These calculated values have been blurred a little, so none is exact

| Crystal | Space group | Case | Theory | Result |
|---|---|---|---|---|
| Al2O3 | C2/m | ruthenium migration by the interstitial mechanism, θ-phase, charge +1, unpaired electrons: 1 | approximate r2SCAN | migration enthalpy (along [0 1 0]) 0.69 eV |
| In2O3 | Ia-3 | migration of interstitial As, bixbyite, charge +3 | approximate r2SCAN | migration enthalpy (in all three dimensions) 2.02 eV |